HfFeAg$_6$Br$_{12}$F$_4$ (P4$_2$/nnm) was studied in ML-r²SCAN, where its shear modulus μ equals 9.7 GPa. Y$_2$ScNi$_2$ (Cmmm) was studied in ML-r²SCAN, where its shear modulus μ equals 22.3 GPa. Within ML-r²SCAN, Zn$_8$Cd$_4$P$_{18}$Se$_3$N$_{36}$ (Cm) is found to have a shear modulus μ of 85 GPa. Within ML-r²SCAN, AcSiBO$_5$ (P3$_1$) is found to have a shear modulus μ of 69 GPa.